Values estimated by a neural network for known or invented materials

SiRh(AsO4)2 [P-1]; ML-r²SCAN; magnetization M 0.00 μB/atom
Ba2Ru4InGe3 [P-4m2]; ML-r²SCAN; minimum Drude plasma frequency over polarization directions 1.9 eV